Compound & Space group & Method & Remark & Result \\
\hline
junction between β-Al$_{0.75}$Ga$_{1.25}$O$_3$ and β-Al$_{1.25}$In$_{0.5}$Ga$_{0.25}$O$_3$, strained to β-Al$_{0.5}$Ga$_{1.5}$O$_3$ (−201) & - & an ML model of a dielectric-dependent hybrid+SOC & this method failed a lab check & hole barrier from the first layer into the second -0.28 eV \\
MnY2S4 & Fd-3m & ML-r2SCAN, quasi-harmonic to first order & - & mean linear thermal expansion at 300 K by r2SCAN 7.3 10⁻⁶/K \\